Task: estimate the ML-r2SCAN+rVV10 shifted to the HSE06 gap result for monoclinic AsCaRbSe4 [P2_1/m].
Answer: η_max of an ideal 0.5 μm thick solar cell (direct transitions only) 17 %

Q: What does ML-r²SCAN give for monoclinic P2PtSe3Y6 [C2/m]?
A: The density of states at the Fermi energy including spin-orbit interaction is 0.47 per eV per atom.

Q: What does ML-r²SCAN give for orthorhombic InSn3Sr2 [Cmmm]?
A: The product of bulk resistivity and mean free path (ρ_0λ) along the optimal axis is 14 ×10⁻¹⁶ Ω m².

Task: estimate the ML-r²SCAN result for tetragonal Hf4OsP [P4/mcc].
Answer: d ln μ/d ln V of the magnetic moment μ 3.1

Q: What does ML-r²SCAN give for tetragonal CHfLa2Zn [P4/mmm]?
A: The ε″(633 nm) is 19.

Q: What does ML-HSE give for S at the O position in monoclinic O3SeSr [P2_1/m] (remark: further charges may be stable)?
A: The E_CBM - E(0/+) is 3.9 eV.

Task: estimate the ML-r²SCAN result for tetragonal PbTeZr [P4/nmm].
Answer: ρ 9.0 g cm⁻³

Task: estimate the ML-GGA-PBEsol result for MnIn17B18P36 [Pm].
Answer: Fermi-level spin polarization magnitude 35 %